Learned estimates of DFT results for possibly hypothetical materials (not simulated directly).

Task: estimate the ML-r²SCAN+SOC result for NaLiY7Zr4N13 (space group C2, no. 5).
Answer: valence-band spin splitting 0.0 meV

Q: What does ML-r2SCAN meta-GGA give for Sn2ZnF12 (space group P-1)?
A: The E_g (r2SCAN, no SOC) is 2.5 eV.